# Values estimated by a neural network for known or invented materials (not calculations)

non-crystalline Ge–Te–Se–S (17 at.% Ge, 30 at.% Te, 27 at.% Se and 26 at.% S) was studied in ML-r²SCAN+rVV10 (remark: a learned potential made the glass), where its mass per unit volume equals 4.25 g cm⁻³.